Surrogate-model predictions

Mg(10-10) covered by Y2C(0001) / ML-r2SCAN+rVV10 / ideal work of separation 1.8 J/m²
I4/mcm Cr5B3(112) on Pm-3m CuAu3(100) / ML-r2SCAN+rVV10 / ideal work of separation 3.7 J/m²
TiPtGe(110) covered by Sr2NI(10-14) / ML-r2SCAN+rVV10 / ideal work of separation 1.6 J/m²
ScGe(111) covered by HfB2(0001) / ML-r2SCAN+rVV10 / ideal work of separation 3.6 J/m²